Estimates for ideal, clean interfaces

Pm3̄m TmIn₃ (111)/I4/mmm Sr₂ZnN₂ (110) junction / estimated r²SCAN+rVV10 (remark: this method failed a lab check: work of separation) / work of separation: 1.2 J/m^2
P63/mmc AuSn(10-11) on I4/mmm Y2BiO2(103) / estimated r²SCAN+rVV10 / work of separation: 1.1 J/m^2